Ge (111)/TaC interface by ML-r²SCAN with HSE06 band edges (remark: this method failed a lab check) => barrier height ΦBp 0.10 eV
Y3Ru2Sn7 (Cmmm) by ML-r²SCAN => interband part of Im ε(ω) at a photon energy of 1.25 eV 22.8